{"formula": "Bi(0001) contact to GaS monolayer", "xc": "ML-r2SCAN+rVV10 with HSE06 band edges", "remark": "this method failed a lab check", "n-type Schottky barrier [eV]": 0.48}
{"formula": "CoNi", "sg": "Pbcm", "case": "(010) surface", "xc": "ML-DFT (r2SCAN)", "surface energy per unit area [J/m²]": 2.46}